ML-DFT-r2SCAN gives O8P2Rb2Ti (space group P21/c, no. 14) a B0 of 39.4 GPa. ML-DFT-r2SCAN gives the (011) surface of Cs6Na3Ga3Pt2F26 (space group Cmcm) (from the bulk band edges) an ionisation energy of 6.41 eV. ML-DFT-r2SCAN gives Ca2O6ScTc (space group P21/c, no. 14) an unscreened plasma frequency of 0.96 eV. ML-DFT-r2SCAN predicts that NbOBr2 (space group C2) has a static dielectric constant of 13.1. ML-DFT-r2SCAN predicts that MgPd9RhSb (space group P4/mmm, no. 123) has a B0 of 167 GPa. an ML model of a learned potential predicts that Sb14Se18S68 glass has a mass per unit volume of 3.13 g/cm³. ML-DD-RSH-CAM with spin-orbit coupling gives HfN2Nb2O6Ti (space group P1, no. 1) an estimated band gap of 3.68 eV. ML-DFT-r2SCAN predicts that Ba2O6Ru (space group Amm2, no. 38) has a shear modulus μ of 24.0 GPa.